Estimated by a model fitted to DFT

Na_i–P_Ti in tetragonal SrTiO3 was studied in ML-predicted DFT-HSE06, where its binding energy E_b (P_Ti^× + Na_i^• -> (P_Ti-Na_i)^•, positive = bound) equals 0.14 eV.